# Output of a DFT surrogate for known or invented materials (not simulated directly)

With ML-r2SCAN meta-GGA, we obtain for a neutral Au vacancy in Y8AuSe7S2 in Imm2 (Au-rich) an E_form of 0.76 eV. With ML-r2SCAN meta-GGA, we obtain for a neutral Ru vacancy in Ti3MgRu2 in P4/mmm (Ru-rich) an E_form of 2.90 eV. Calculations on a neutral Au vacancy (V_Au) in Cs3Au3Bi2 in #15 (Au-rich chemical potentials) with ML-r2SCAN meta-GGA yield an E_form of 0.84 eV. With ML-r2SCAN meta-GGA, we obtain for a neutral Se vacancy (V_Se) in Ga2GeSe4 in #66 (Se-rich chemical potentials) an E_form of 2.27 eV. With ML-r2SCAN meta-GGA, we obtain for a neutral O vacancy in Dy4Al4O11 in Pm (O-rich) an E_form of 6.55 eV. With ML-r2SCAN meta-GGA, we obtain for a neutral Cu vacancy (V_Cu) in CaCu2Si2 in #139 (Cu-rich chemical potentials) an E_form of 1.32 eV. With ML-r2SCAN meta-GGA, we obtain for a neutral Mn vacancy (V_Mn) in MnCoGe in #62 (Mn-rich chemical potentials) an E_form of 1.59 eV. With ML-r²SCAN+rVV10, we obtain for a neutral Te vacancy (V_Te) in Ta2Te in #11 (Te-rich chemical potentials) an E_form of 2.62 eV.